Estimates for ideal, clean interfaces

## TiN(001) deposited on MoSi2(110)
surrogate r2SCAN+rVV10 results
remark: this method has passed no lab check, and failed one on pairs that react
work of interfacial separation per unit area: 1.95 J m-2

## cubic NaCl(100) with a cubic Fe(100) overlayer
surrogate r2SCAN+rVV10 results
remark: this method failed a lab check: work of separation
interface separation energy: 0.33 J m-2

## P-3m1 SiTe2(0001) on P-6m2 ZrTe(11-20)
surrogate r2SCAN+rVV10 results
interface separation energy: 1.8 J m-2

## Co(0001) on V2C(110) (ζ-Fe2N structure)
surrogate r2SCAN+rVV10 results
remark: this method has passed no lab check, and failed one on pairs that react
work of interfacial separation per unit area: 4.15 J m-2

## tetragonal Sn(101) with an orthorhombic Ag3Sn(021) overlayer
surrogate r2SCAN+rVV10 results
interface separation energy: 1.28 J m-2

## Fd-3m HfW2(111) on Fddd RuGa2(001)
surrogate r2SCAN+rVV10 results
remark: this method failed a lab check: work of separation
interface separation energy: 4.45 J m-2

## Fm-3m ScB12(110) on I-42d ZnSnSb2(110)
surrogate r2SCAN+rVV10 results
remark: this method failed a lab check: work of separation
interface separation energy: 1.92 J m-2

## SiO2(101) (P43212) with a cubic Ir(100) overlayer
surrogate r2SCAN+rVV10 results
remark: this method failed a lab check: work of separation
interface separation energy: 2.01 J m-2

## Al(111) deposited on BaO-terminated BaTiO3(001)
surrogate r2SCAN+rVV10 results
remark: this method failed a lab check: a work of adhesion's change between two substrates
work of interfacial separation per unit area: 0.57 J m-2

## hexagonal PdTe(0001) with a cubic YPt3(111) overlayer
surrogate r2SCAN+rVV10 results
interface separation energy: 2.35 J m-2

## Pnma Ru4Si3(001) on Pnnm RuP2(010)
surrogate r2SCAN+rVV10 results
remark: this method failed a lab check: work of separation
interface separation energy: 3.46 J m-2

## trigonal CaMg2Bi2(0001) with a SnSe(100) (Pnma) overlayer
surrogate r2SCAN+rVV10 results
interface separation energy: 0.58 J m-2

## tetragonal ZnF2(101) with a rhombohedral NaBiO3(0001) overlayer
surrogate r2SCAN+rVV10 results
interface separation energy: 0.42 J m-2

## hexagonal Ti3Al(10-10) with a cubic SrPd2(111) overlayer
surrogate r2SCAN+rVV10 results
interface separation energy: 2.62 J m-2

## cubic YSb(100) with a trigonal Co2AlSi2(11-20) overlayer
surrogate r2SCAN+rVV10 results
interface separation energy: 1.82 J m-2

## rhombohedral Ti2O3(0001) with a hexagonal MoC(11-20) overlayer
surrogate r2SCAN+rVV10 results
interface separation energy: 2.92 J m-2

## hexagonal Cd(0001) with a tetragonal NbPd3(001) overlayer
surrogate r2SCAN+rVV10 results
interface separation energy: 2.53 J m-2

## tetragonal W5Si3(110) with a cubic YNi2(110) overlayer
surrogate r2SCAN+rVV10 results
interface separation energy: 4.51 J m-2

## P63/mmc Nb2GaC(0001) on F-43m BeTe(110)
surrogate r2SCAN+rVV10 results
remark: this method failed a lab check: work of separation
interface separation energy: 2.26 J m-2

## orthorhombic BaTiO3(010) with a tetragonal Nb3Si2(110) overlayer
surrogate r2SCAN+rVV10 results
remark: this method failed a lab check: work of separation
interface separation energy: 2.04 J m-2

## cubic TmMg(110) with a cubic NbC(100) overlayer
surrogate r2SCAN+rVV10 results
interface separation energy: 2.68 J m-2

## cubic GaN(110) with an orthorhombic Sb2S3(100) overlayer
surrogate r2SCAN+rVV10 results
interface separation energy: 0.63 J m-2

## tetragonal Ta5Ge3(110) with a cubic LaPd3(110) overlayer
surrogate r2SCAN+rVV10 results
interface separation energy: 3.71 J m-2

## hexagonal CdS(10-10) with a trigonal PdTe2(0001) overlayer
surrogate r2SCAN+rVV10 results
remark: this method failed a lab check: work of separation
interface separation energy: 0.49 J m-2

## cubic CdTe(110) with a cubic KCl(110) overlayer
surrogate r2SCAN+rVV10 results
interface separation energy: 0.49 J m-2

## C2/c CaGa4O7(100) on Pnma GeSe(100)
surrogate r2SCAN+rVV10 results
interface separation energy: 0.85 J m-2

## cubic LaS(100) with a monoclinic Ni5Ge3(100) overlayer
surrogate r2SCAN+rVV10 results
interface separation energy: 2.08 J m-2

## Pm-3m BaMoO3(111) on P63/mmc MoS2(0001)
surrogate r2SCAN+rVV10 results
remark: this method failed a lab check: work of separation
interface separation energy: 2.25 J m-2

## hexagonal Ru(0001) with a cubic HfRu(110) overlayer
surrogate r2SCAN+rVV10 results
interface separation energy: 4.86 J m-2

## hexagonal PbI2(0001) with a hexagonal TaB2(10-11) overlayer
surrogate r2SCAN+rVV10 results
remark: this method failed a lab check: work of separation
interface separation energy: 0.34 J m-2

## rhombohedral Ba3Nb2O8(0001) with a rhombohedral NaRhO2(0001) overlayer
surrogate r2SCAN+rVV10 results
interface separation energy: 1.56 J m-2

## hexagonal Er(0001) with a cubic MgPd(100) overlayer
surrogate r2SCAN+rVV10 results
interface separation energy: 3.55 J m-2